Estimates for ideal, clean interfaces

## orthorhombic YGe (010) grown on hexagonal Sc5Si3 (10-10)
estimated r2SCAN+rVV10 results
ideal work of separation (W_sep): 2.2 J/m^2

## I4/mcm Fe2B(101) on Im-3m Ra(100)
estimated r2SCAN+rVV10 results
ideal work of separation (W_sep): 1.6 J/m^2

## monoclinic Co2Al9 (101) grown on 6H SiC (0001)B
estimated r2SCAN+rVV10 results
remark: this method failed a lab check: work of separation
ideal work of separation (W_sep): 3.7 J/m^2

## cubic ZrRu (100) grown on B27-TiB (101)
estimated r2SCAN+rVV10 results
ideal work of separation (W_sep): 5.2 J/m^2

## CuZn (110) on a W5Si3 (101) (W5Si3 type) substrate
estimated r2SCAN+rVV10 results
remark: this method has passed no lab check, and failed one on pairs that react
separation work: 3.1 J/m^2

## L12 ScRh3 (100) grown on CsCl-type TbZn (100)
estimated r2SCAN+rVV10 results
ideal work of separation (W_sep): 4.6 J/m^2

## cubic CaO (100) grown on PbFCl-type CaHBr (001)
estimated r2SCAN+rVV10 results
ideal work of separation (W_sep): 0.3 J/m^2

## I4/mmm Gd2BiO2(101) on P-3m1 La2O3(01-11)
estimated r2SCAN+rVV10 results
remark: this method failed a lab check: work of separation
ideal work of separation (W_sep): 1.8 J/m^2

## orthorhombic IrSi (101) grown on cubic CaTe (100)
estimated r2SCAN+rVV10 results
remark: this method failed a lab check: work of separation
ideal work of separation (W_sep): 0.7 J/m^2

## tetragonal TaO2 (100) grown on cubic TlBr (110)
estimated r2SCAN+rVV10 results
remark: this method failed a lab check: work of separation
ideal work of separation (W_sep): 0.4 J/m^2

## L12 CuAu3 (110) grown on L10 NbIr (110)
estimated r2SCAN+rVV10 results
ideal work of separation (W_sep): 3.5 J/m^2

## Pm-3m NbIr3(110) on C2/m Sr2Ru3O10(100)
estimated r2SCAN+rVV10 results
ideal work of separation (W_sep): 3.1 J/m^2